| compound | symmetry | case | method | remark | result |
|---|---|---|---|---|---|
| Zr2LaN | P63/mmc | - | ML-r2SCAN | - | shear elastic modulus 47 GPa |
| AsBaLi | #187 | strontium dopant on a barium site (Sr_Ba) | ML-r²SCAN+rVV10 with HSE06 band edges | further charges may be stable | acceptor ionization energy (−1/0) 1.5 eV |
| Ca3N4Zr2 | #12 | neutral nitrogen vacancy (V_N), under nitrogen-rich conditions | ML-r2SCAN | - | energy of formation 3.8 eV |
| LaLu0.25Al0.75O3/K0.5Ag0.5Ta0.75Sb0.25O3 heterojunction on a (001) KNbO3 substrate | - | - | an ML model of a dielectric-dependent hybrid + SOC | this method failed a lab check | conduction band offset of K0.5Ag0.5Ta0.75Sb0.25O3 with respect to LaAl0.75Lu0.25O3 -2.4 eV |